Surrogate-model predictions for materials that may not exist (not calculations).

ML-r2SCAN+rVV10 predicts that Pnma TiSi(110) on P-3m1 HfSe2(0001) (remark: this method failed a lab check) has a separation work of 0.69 J/m2. ML-r2SCAN+rVV10 gives amorphous (ZrO<sub>2</sub>)<sub>0.793</sub>(Ta<sub>2</sub>O<sub>5</sub>)<sub>0.117</sub>(SiO<sub>2</sub>)<sub>0.089</sub> (remark: a learned potential made the glass) a modulus of elasticity in tension of 123 GPa. ML-r²SCAN gives a neutral Ba vacancy defect in BaMg<sub>2</sub>Ni<sub>9</sub> in R-3m, no. 166 (Ba-rich growth conditions) a formation energy E<sub>f</sub> of 2.03 eV. ML-r²SCAN gives Ac4Bi3Rh3O18 in P-1 (remark: without LO-TO splitting) a maximum zone-center phonon frequency (no LO-TO splitting) of 639 cm⁻¹. ML-r2SCAN+rVV10 with HSE06 band edges predicts that scheelite calcium tungstate (001) covered by silica(110) (I-42d) has a VBO (SiO<sub>2</sub> relative to CaWO<sub>4</sub>) of -0.63 eV. ML-r²SCAN gives Sr<sub>5</sub>ZnCo<sub>3</sub>Ge in I-4, no. 82 a plasma frequency ω<sub>p</sub> of 1.47 eV. ML-r2SCAN+rVV10 predicts that the hexagonal indium nitride (10-10)/CaFe2O4-type strontium indate (100) interface (remark: this method failed a lab check) has a separation work of 1.98 J/m2. ML-r2SCAN with HSE06 band edges gives Pr on the Sr site in SrCuTeF in P4/nmm, no. 129 (remark: further charges may be stable; 4f levels left out) a (+1/0) defect level above the top of the valence band of 1.80 eV.